Estimated by a model fitted to DFT

- m-hafnia, Al–Cu defect pair (Al_Hf–Cu_i): estimated HSE06 binding energy (positive if they attract) (Al_Hf(-1) + Cu_i(-1) → Al_Hf–Cu_i(-2)) 0.47 eV